Estimated by a model fitted to DFT

Formula; Space group; Case; Method; Binding energy (positive if they attract) (between neutral defects) [eV]
Cu2O; Pn-3m; 1NN complex of Y on the Cu sublattice with Nb substituting for Cu; ML-HSE06; 0.49